Estimates for ideal, clean interfaces

We ran ML-predicted r2SCAN+rVV10 on a fcc Cu (111)/layered antiperovskite Na4OI2 (001) stack (remark: this method failed a lab check: work of separation) and found that its work of separation is 0.44 J/m².
When Fd-3m ZrMo2(100) on P63/mmc Pt2Si3(10-10) is calculated with ML-predicted r2SCAN+rVV10, the work of separation is 4.31 J/m².
We ran ML-predicted r2SCAN+rVV10 on a monoclinic Ni3Sn4 (100)/hexagonal FeSn (20-21) stack and found that its work of separation is 2.37 J/m².
We ran ML-predicted r2SCAN+rVV10 on a B2 TiRe (110)/α-SrTa2O6 (001) stack (remark: this method failed a lab check: work of separation) and found that its work of separation is 2.07 J/m².
When Fm-3m Cu(100) on I41/a CaZnF4(112) is calculated with ML-predicted r2SCAN+rVV10 (remark: this method failed a lab check: work of separation), the work of separation is 0.77 J/m².
When P4/mmm FePd(001) on Pm-3m VRh3(110) is calculated with ML-predicted r2SCAN+rVV10, the work of separation is 5.42 J/m².
We ran ML-predicted r2SCAN+rVV10 on a cubic Nb3Sn (100)/HfO2 (010) [Pbca] stack (remark: this method failed a lab check: work of separation) and found that its work of separation is 2.24 J/m².
We ran ML-predicted r2SCAN+rVV10 on a rhombohedral RbLuS2 (10-11)/rhombohedral RbHoSe2 (10-14) stack and found that its work of separation is 0.37 J/m².
We ran ML-predicted r2SCAN+rVV10 on a cubic Nb3Al2C (110)/tetragonal BaTiO3 (110) stack (remark: this method failed a lab check: work of separation) and found that its work of separation is 1.97 J/m².
We ran ML-predicted r2SCAN+rVV10 on a tetragonal PbClF (001)/cubic ScF3 (100) stack and found that its work of separation is 0.47 J/m².
We ran ML-predicted r2SCAN+rVV10 on an α-V3S (110)/cubic Nb3Sn (111) stack and found that its work of separation is 3.56 J/m².
When a fcc Au (111)/hexagonal TiB2 (10-12) stack is calculated with ML-predicted r2SCAN+rVV10, the work of separation is 3.19 J/m².
We ran ML-predicted r2SCAN+rVV10 on R-3m LiPb(10-11) on P63/mmc RhTe(10-11) and found that its work of separation is 1.76 J/m².
When Fm-3m YSe(100) on Fd-3m CoAl2O4(100) is calculated with ML-predicted r2SCAN+rVV10 (remark: this method failed a lab check: work of separation), the work of separation is 2.56 J/m².
When P63/mmc Hf(10-11) on P63mc ZnO(0001)A is calculated with ML-predicted r2SCAN+rVV10 (remark: this method failed a lab check: work of separation), the work of separation is 3.87 J/m².
We ran ML-predicted r2SCAN+rVV10 on I4/mcm Mo5Si3(101) on I4/mcm W5Si3(101) and found that its work of separation is 6.06 J/m².